| crystal | space group | method | result |
|---|---|---|---|
| Ge2Pb3Se8S2 | P21 | ML-r²SCAN+rVV10, without spin-orbit coupling, averaged at 300 K, over all directions | mean hole mass 1.47 mₑ |
| BeSb2 | C2/c | ML-r²SCAN+rVV10 | hole mass 0.220 m_e |
| Ba4BiPO | I4mm | ML-r²SCAN+rVV10 | hole mass 0.34 m_e |
| rubidium tetrafluorozincate | P21/m | ML-r²SCAN+rVV10 | hole mass 5.8 m_e |
| Sr2Y3Tl3GeBr18 | P21/c | ML-r²SCAN+rVV10 | hole mass 5.1 m_e |
| Ca6Rh5O15 | R32 | ML-r2SCAN meta-GGA | hole mass 7.2 m_e |
| Ba2N2Se | C2/c | ML-r²SCAN+rVV10 | hole mass 2.77 m_e |
| AgCuHgZnI6 | C2/c | ML-r²SCAN+rVV10 | hole mass 1.96 m_e |